Provenance: each value below was estimated by a machine-learned model emulating the named method, and none was calculated or measured. Some random noise has been added.

The pair stabilization energy (energy saved by combining two neutral defects into a neutral complex) obtained with surrogate HSE06 for a defect pair in silicon with a substitutional Re atom next to a substitutional Re atom is 1.34 eV.
When a complex of one Be atom in place of a host Ge atom and the As_Ge substitutional defect at nearest-neighbour separation in SiGe, ordered as zinc blende (the real alloy is random) (remark: all defects neutral) is treated with surrogate HSE06, the pair binding energy is 1.6 eV.
The surrogate HSE06 value of the interstitial trapping energy for an extra C atom between lattice sites bound to a complex of one vacancy and three Bi on adjoining lattice sites in silicon (remark: all defects neutral) is 1.3 eV.
Density functional theory with surrogate r2SCAN puts the relaxed work of separation for a film of Ir(111) on rutile-type TiO2(101) with 3.0e14 O atoms per square centimetre at the interface (remark: not checked against measurements) at 0.6 J/m2.
Next is a pair of adjacent defects in HfZrO4 comprising a vacancy on the Hf sublattice and one Zn atom in place of a host Hf atom (remark: all defects neutral), where surrogate HSE06 puts the pairwise binding energy at about 0.2 eV.
Turning to the Al_Ge substitutional defect next to N on the Ge sublattice in SiGe, the surrogate HSE06 binding energy (drop in energy from two distant neutral defects to one neutral pair) amounts to 1.1 eV.
With exchange and correlation described by surrogate HSE06, the pairing energy (isolated neutral defects minus neutral pair, positive if bound) for SiGe, ordered as zinc blende (the real alloy is random) with the Br_Si substitutional defect sitting right next to a single Fe interstitial is 1.1 eV.
